ML estimates for real and hypothetical materials (not calculations):

We ran ML-r2SCAN+rVV10 on amorphous As61Y39 oxide (remark: a learned potential made the glass) and found that its formation energy is -2.5 eV/atom.
We ran ML-r2SCAN+rVV10 on La3NSe3 [C2/m] and found that its mean electron mass is 0.8 electron masses.
When NaSrP [P-62m, #189] is calculated with ML-r2SCAN, the predicted band gap is 1.7 eV.
When silver dissolved at low concentration in Pt (platinum) [P6/mmm, #191] is calculated with ML-r2SCAN, the heat of solution from its element is 0.1 eV.
When Y6HgSb3AsSe3 [P41] is calculated with ML-r2SCAN+rVV10, the predicted band gap is 0.0 eV.
When the (113) surface of Ca5PdIn4 [P4/mmm] is calculated with ML-r2SCAN, the surface energy is 0.8 J/m².
We ran ML-r2SCAN+rVV10 on the (0001) facet of Bi2SnS4 [R-3m, #166] and found that its ionization potential is 6.2 eV.
When a-Fe87Si4B9 (at.%) is calculated with ML-r2SCAN (remark: a learned potential made the glass), the formation energy is 0.1 eV/atom.
When the (201) facet of ordered Ta0.25Nb0.75C [Cmmm, #65] is calculated with ML-r2SCAN, the surface energy is 1.6 J/m².
We ran an ML model of a dielectric-dependent hybrid + SOC on LaScO3/KTaO3, pseudomorphic on PbSnO3(001) (remark: this method failed a lab check) and found that its electron barrier from the first layer into the second is -2.4 eV.
When the (110) surface of GdAlGa2O6 [P-1] is calculated with an ML model of the study of adsorption in HSE06 (starting from r2SCAN's structures), the adsorption energy of OH by HSE06 is 2.0 eV.
We ran ML-HSE06 on the (110) facet of SrHo2PdO5 [P4/mbm, #127] (from the bulk band edges) (remark: 4f levels left out) and found that its ionization potential is 4.2 eV.
When a film of YN (100) on BaSrTi2O6 (110) [perovskite (100)], lattice match 2 is calculated with ML-r2SCAN+rVV10 with HSE06 band edges, the valence offset (film less substrate) is 1.7 eV.
When AuAl2TiS5 [C2/m, #12] is calculated with ML-r2SCANh, the predicted band gap is 1.0 eV.
When Ge on Be's site in Be2Ge2AsP3 [C2] is calculated with ML-r2SCAN with HSE06 band edges (remark: further charges may be stable), the transition level above valence band (+1/0) is 1.4 eV.
When the (100) facet of Sr3MoN4 [Pbca, #61] is calculated with ML-r2SCAN, the ionization potential is 3.1 eV.